Surrogate-model predictions

Crystal & Symmetry & Case & Functional & Remark & Result \\
\hline
silicon & - & hydrogen at a silicon site next to a fluorine interstitial & surrogate HSE06 & - & energy gain upon H_Si(-1) + F_i(+1) → H_Si–F_i(0) 1.42 eV \\
ZrO2 & P42/nmc & interstitial Re diffusion, tetragonal, charge +3 & estimated r2SCAN & - & activation energy for migration 2.5 eV \\
WSe2 & P63/mmc & Ru_i, q = +2, bulk 2H & ML-r2SCAN & - & hopping barrier for long-range diffusion 1.33 eV \\
bixbyite Y2O3 & - & Ag on Y's site next to interstitial C & estimated HSE06 & - & pair binding energy (Ag_Y(-2) + C_i(-2) → Ag_Y–C_i(-4)) -0.83 eV \\
polar orthorhombic HfO2 & - & single Al atom replacing Hf adjacent to a vacancy left by a missing Hf atom & ML-estimated HSE06 & shallow levels aren't counted & location of ε(-2/-3) above the valence band edge 1.96 eV \\
corundum (Al2O3) & - & complex of a Hf_Al substitution and a Te_O substitution & surrogate HSE06 & shallow levels aren't counted & +3/+2 charge-state transition energy above the VBM 1.34 eV \\
Hf0.5Zr0.5O2 in hafnia's polar orthorhombic form, with Hf and Zr in alternate (001) planes & - & complex of Al substituting for Zr and Sc replacing a Zr atom & estimated HSE06 & - & charge-conserving binding energy for Al_Zr(-1) + Sc_Zr(-1) → Al_Zr–Sc_Zr(-2) -0.08 eV \\
AlN & P63mc & Hf interstitial with charge +4, wurtzite & ML-estimated HSE06 & - & activation energy for migration 1.95 eV \\
wurtzite BeO & - & +2 state of Pt interstitial & ML-predicted HSE06 & - & migration barrier 1.71 eV \\
diamond-cubic Ge & Fd-3m & Mn_Ge substitutional defect and the Ge monovacancy side by side & ML-estimated HSE06 & shallow levels aren't counted & -1/-2 transition level relative to the CBM (downward) 0.32 eV \\
anatase (TiO2) & - & one Hf atom in place of a host Ti atom with the In-on-Ti substitution as its nearest neighbour & estimated HSE06 & - & binding energy of the pair in charge state +1 0.03 eV \\
bulk 2H-MoS2 & - & Hf_Mo-Mg_Mo pair & estimated HSE06 & shallow levels aren't counted & position of the -2/-3 level above the VBM 1.29 eV \\